gold(001)/dititanium nitride (101) interface by ML-r2SCAN+rVV10 (remark: this method failed a lab check) => work of separation 3.2 J/m²
In(101) on HfC(110) (rock salt structure) by ML-r2SCAN+rVV10 (remark: this method failed a lab check) => work of separation 2.8 J/m²
scandium trialuminide (111)/lead fluoride (110) interface by ML-r2SCAN+rVV10 (remark: this method failed a lab check) => work of separation 0.9 J/m²
TiAl(101) on WB(110) (α-MoB structure) by ML-r2SCAN+rVV10 (remark: this method failed a lab check) => work of separation 4.0 J/m²
molybdenum(110)/C54-structured titanium disilicide (001) interface by ML-r2SCAN+rVV10 (remark: this method failed a lab check) => work of separation 4.6 J/m²
cobalt(0001)/B-terminated scandium diboride (0001) interface by ML-r2SCAN+rVV10 (remark: this method failed a lab check) => work of separation 5.3 J/m²
calcium(111)/lithium niobate (11−20) interface by ML-r2SCAN+rVV10 (remark: this method failed a lab check) => work of separation 2.0 J/m²
tin(100)/cuprous oxide (111) interface by ML-r2SCAN+rVV10 (remark: this method failed a lab check) => work of separation 1.2 J/m²
antimony(0001)/divanadium carbide (110) interface by ML-r2SCAN+rVV10 (remark: this method failed a lab check) => work of separation 2.3 J/m²
chromium(110)/MgB-terminated magnesium diboride (10−14) interface by ML-r2SCAN+rVV10 (remark: this method failed a lab check) => work of separation 3.1 J/m²
rhenium(0001)/tungsten disilicide (001) interface by ML-r2SCAN+rVV10 (remark: this method failed a lab check) => work of separation 4.7 J/m²
cobalt aluminide (110)/rock salt-structured tantalum nitride (110) interface by ML-r2SCAN+rVV10 (remark: this method failed a lab check) => work of separation 3.8 J/m²
CuAu(101)/Sr-terminated strontium hafnate (010) interface by ML-r2SCAN+rVV10 (remark: this method failed a lab check) => work of separation 0.9 J/m²
lead(111)/divanadium carbide (111) interface by ML-r2SCAN+rVV10 (remark: this method failed a lab check) => work of separation 2.0 J/m²
magnesium(0001)/rhenium diboride (11−20) interface by ML-r2SCAN+rVV10 (remark: this method failed a lab check) => work of separation 3.1 J/m²
barium(110)/C54-structured titanium disilicide (010) interface by ML-r2SCAN+rVV10 (remark: this method failed a lab check) => work of separation 1.7 J/m²
hafnium(0001)/lanthanum phosphate (001) interface by ML-r2SCAN+rVV10 (remark: this method failed a lab check) => work of separation 1.5 J/m²
silver(111)/ruthenium monosilicide (110) interface by ML-r2SCAN+rVV10 (remark: this method failed a lab check) => work of separation 2.3 J/m²
silver(001)/barium tungstate (001) interface by ML-r2SCAN+rVV10 (remark: this method failed a lab check) => work of separation 0.5 J/m²
K(110) on LaInO3(010) (orthorhombic perovskite structure) by ML-r2SCAN+rVV10 (remark: this method failed a lab check) => work of separation 1.6 J/m²
gallium(010)/disilicon dinitride oxide (010) interface by ML-r2SCAN+rVV10 (remark: this method failed a lab check) => work of separation 1.7 J/m²
cobalt aluminide (110)/molybdenum disilicide (001) interface by ML-r2SCAN+rVV10 (remark: this method failed a lab check) => work of separation 3.7 J/m²
Cu3Au(111)/osmium diboride (210) interface by ML-r2SCAN+rVV10 (remark: this method failed a lab check) => work of separation 2.9 J/m²
nickel(001)/zirconium carbide (001) interface by ML-r2SCAN+rVV10 (remark: this method failed a lab check) => work of separation 3.3 J/m²